Estimates for ideal, clean interfaces

| crystal | method | remark | work of separation W_sep [J/m2] |
|---|---|---|---|
| BaTe(100) on Bi2OS2(001) | ML-r²SCAN+rVV10 | - | 0.37 |
| CoB(001) on tetragonal YSi2(001) | ML-r²SCAN+rVV10 | - | 3.38 |
| K2MgH4(001) on tetragonal GeO2(100) | ML-r²SCAN+rVV10 | - | 0.53 |
| TaB(010) on NdRhO3(100) | ML-r²SCAN+rVV10 | this method failed a lab check: work of separation | 5.32 |